ML-r²SCAN predicts that an amorphous SiO2–HfO2 dielectric stack incorporating a layer of Mo–Ge–O with cation fractions of 75% Mo and 25% Ge (remark: a learned potential made the glass; this method failed a lab check; the HfO2 is largely crystalline) has a threshold shift of -0.200 V.
ML-r²SCAN predicts that an amorphous SiO2–HfO2 dielectric stack incorporating a layer of Ag–Dy–O with cation fractions of 50% Ag and 50% Dy (remark: a learned potential made the glass; this method failed a lab check; the HfO2 is largely crystalline) has a threshold shift of -0.835 V.
ML-r²SCAN predicts that an amorphous SiO2–HfO2 dielectric stack incorporating a layer of Al–P–O with cation fractions of 75% Al and 25% P (remark: a learned potential made the glass; this method failed a lab check; the HfO2 is largely crystalline) has a threshold shift of 0.055 V.
ML-r²SCAN predicts that amorphous SiO2/HfO2 with an oxide layer of 75% V and 25% Ge (remark: a learned potential made the glass; this method failed a lab check; the HfO2 is largely crystalline) has a threshold shift of -0.189 V.
ML-r²SCAN predicts that amorphous SiO2/HfO2 with an oxide layer of 75% Ho and 25% Lu (remark: a learned potential made the glass; this method failed a lab check; the HfO2 is largely crystalline) has a threshold shift of -0.314 V.
ML-r²SCAN predicts that an amorphous SiO2–HfO2 dielectric stack incorporating a layer of Ga–In–O with cation fractions of 50% Ga and 50% In (remark: a learned potential made the glass; this method failed a lab check; the HfO2 is largely crystalline) has a threshold shift of -0.037 V.
ML-r²SCAN gives amorphous SiO2/HfO2 with an oxide layer of 75% W and 25% Mg (remark: a learned potential made the glass; this method failed a lab check; the HfO2 is largely crystalline) a threshold shift of -0.194 V.
ML-r²SCAN predicts that amorphous SiO2/HfO2 with an oxide layer of 50% La and 50% Pm (remark: a learned potential made the glass; this method failed a lab check; the HfO2 is largely crystalline) has a threshold shift of -0.608 V.
ML-r²SCAN gives amorphous SiO2/HfO2 with an oxide layer of 75% Al and 25% Po (remark: a learned potential made the glass; this method failed a lab check; the HfO2 is largely crystalline) a threshold shift of -0.397 V.
ML-r²SCAN gives an amorphous SiO2–HfO2 dielectric stack incorporating a layer of Tb–Ga–O with cation fractions of 75% Tb and 25% Ga (remark: a learned potential made the glass; this method failed a lab check; the HfO2 is largely crystalline) a threshold shift of -0.321 V.
ML-r²SCAN gives an amorphous SiO2–HfO2 dielectric stack incorporating a layer of Ce–Sn–O with cation fractions of 50% Ce and 50% Sn (remark: a learned potential made the glass; this method failed a lab check; the HfO2 is largely crystalline) a threshold shift of -0.310 V.
ML-r²SCAN predicts that an amorphous SiO2–HfO2 dielectric stack incorporating a layer of Ce–Lu–O with cation fractions of 50% Ce and 50% Lu (remark: a learned potential made the glass; this method failed a lab check; the HfO2 is largely crystalline) has a threshold shift of -0.368 V.
ML-r²SCAN predicts that an amorphous SiO2–HfO2 dielectric stack whose phosphorus oxide interlayer contains 10.9×10¹⁴ cations per square centimetre (remark: a learned potential made the glass; this method failed a lab check; the HfO2 is largely crystalline) has a threshold shift of -0.478 V.
ML-r²SCAN predicts that an amorphous SiO2–HfO2 dielectric stack incorporating a layer of B–Tc–O with cation fractions of 75% B and 25% Tc (remark: a learned potential made the glass; this method failed a lab check; the HfO2 is largely crystalline) has a threshold shift of -0.252 V.
ML-r²SCAN predicts that an amorphous SiO2–HfO2 dielectric stack incorporating a layer of Na–Ac–O with cation fractions of 75% Na and 25% Ac (remark: a learned potential made the glass; this method failed a lab check; the HfO2 is largely crystalline) has a threshold shift of -1.414 V.
ML-r²SCAN predicts that a-SiO2/BiO_x/a-HfO2 (remark: a learned potential made the glass; this method failed a lab check; the HfO2 is largely crystalline) has a threshold shift of -0.719 V.
ML-r²SCAN predicts that an amorphous SiO2–HfO2 dielectric stack incorporating a layer of Th–Ho–O with cation fractions of 75% Th and 25% Ho (remark: a learned potential made the glass; this method failed a lab check; the HfO2 is largely crystalline) has a threshold shift of -0.364 V.
ML-r²SCAN gives an amorphous SiO2–HfO2 dielectric stack incorporating a layer of Nb–Nd–O with cation fractions of 75% Nb and 25% Nd (remark: a learned potential made the glass; this method failed a lab check; the HfO2 is largely crystalline) a threshold shift of -0.239 V.
ML-r²SCAN gives an amorphous SiO2–HfO2 dielectric stack incorporating a layer of Ba–Pa–O with cation fractions of 50% Ba and 50% Pa (remark: a learned potential made the glass; this method failed a lab check; the HfO2 is largely crystalline) a threshold shift of -0.688 V.
ML-r²SCAN predicts that an amorphous SiO2–HfO2 dielectric stack incorporating a layer of Sm–P–O with cation fractions of 75% Sm and 25% P (remark: a learned potential made the glass; this method failed a lab check; the HfO2 is largely crystalline) has a threshold shift of -0.427 V.
ML-r²SCAN predicts that an amorphous SiO2–HfO2 dielectric stack incorporating a layer of Pb–Ta–O with cation fractions of 75% Pb and 25% Ta (remark: a learned potential made the glass; this method failed a lab check; the HfO2 is largely crystalline) has a threshold shift of -0.729 V.
ML-r²SCAN gives amorphous SiO2/HfO2 with an oxide layer of 50% Ga and 50% Eu (remark: a learned potential made the glass; this method failed a lab check; the HfO2 is largely crystalline) a threshold shift of -0.210 V.
ML-r²SCAN predicts that an amorphous SiO2–HfO2 dielectric stack incorporating a layer of Mo–B–O with cation fractions of 75% Mo and 25% B (remark: a learned potential made the glass; this method failed a lab check; the HfO2 is largely crystalline) has a threshold shift of -0.229 V.
ML-r²SCAN predicts that an amorphous SiO2–HfO2 dielectric stack incorporating a layer of Ta–Sm–O with cation fractions of 75% Ta and 25% Sm (remark: a learned potential made the glass; this method failed a lab check; the HfO2 is largely crystalline) has a threshold shift of -0.194 V.